Neural-network predictions (not calculations).

tetragonal RbN3(100) on top of K2Te3(110) (Cmc2_1), lattice match 2 was studied in ML-r2SCAN+rVV10 with HSE06 band edges, where its barrier height for holes going from RbN3 to K2Te3 equals -1.61 eV.
sulvanite-type Cu3VSe4(110) covered by orthorhombic Ca3VN3(100) was studied in ML-r2SCAN+rVV10 (remark: this method failed a lab check), where its W_sep equals 1.33 J/m^2.
Within ML-r2SCAN+rVV10 on a learned potential's paths, Cd_i diffusion in triclinic CdZnCaTe3 [P-1] (ion charge: 2, path: the easiest) is found to have a diffusion barrier of 0.38 eV.
Within ML-r2SCAN with HSE06 band edges, interstitial Li in BN [F-43m] (remark: further charges may be stable) is found to have a (+1/0) donor level above the valence band of 5.81 eV.
bilayer Mg2Sb2S5 was studied in ML-r2SCAN+rVV10 (remark: this method failed a lab check), where its work of separation W_sep equals 0.303 J/m^2.
Within ML-r2SCAN with HSE06 band edges, a mercury-on-rhodium antisite defect in cubic Rh2HgSe4 [Fd-3m] (at the defect's most favorable μ limit) (remark: further charges may be stable) is found to have a ΔHf (EF = E_VBM + Eg/2) of 1.41 eV.
Within ML-r2SCAN+rVV10 with HSE06 band edges, R-3m LiRhO2(0001) on P42/nmc HgI2(001) is found to have a barrier height for holes going from LiRhO2 to HgI2 of 0.74 eV.
Within ML-r²SCAN, monoclinic Ti3Ni [P2_1/m] is found to have an unscreened plasma frequency of 2.13 eV.